| Compound | Space group | Functional | Result |
|---|---|---|---|
| La8SnGe7S4 | C2/c | ML-DFT (r2SCAN) | resistivity times mean free path along worst axis 116 ×10⁻¹⁶ Ω m² |
| Y5SbO4 | Immm | ML-DFT (r2SCAN) | Debye temperature 386 K |